Estimates, from a fitted model

# ML-estimated energy of formation [eV/atom]; ML-estimated fusion temperature [K]; ML-estimated Young's modulus E [gigapascals]
K(CuTe)₂ is -0.49 1001 32.9
Ba2Mn4Si9Ag6S27 is -0.91 1157 48.5
GdCd₀.₁Co₀.₉O₂.₉₆₈ is -2.58 1922 210
NiMo is -0.06 1798 287
tricalcium diphosphide (Ca₃P₂) is -1.28 1817 64
cubic Mg₂Pb₁₁ (space group Pm3̄, cubic) is -0.04 555 31.6
niobium hemicarbide (Nb₂C) is -0.60 2846 287
SrTbHo₂FeO₇ is -3.34 2102 191
In₂GeSe₃ is -0.49 945 42.6
Al11Fe4 is -0.27 1373 195
Zr4In2B (space group Fd-3m) is -0.53 1704 161
CrSi₂Ag₂O₈ is -1.98 1029 67
tetragonal TeS (space group P4/mmm, tetragonal) is 0.00 598 33.9
SrIn0.3Cu0.7O3 is -1.84 1419 121
Na₄GaBH₁₀ is -0.23 610 25.4
K₄ZrPt₂F₁₆ is -2.69 807 35.5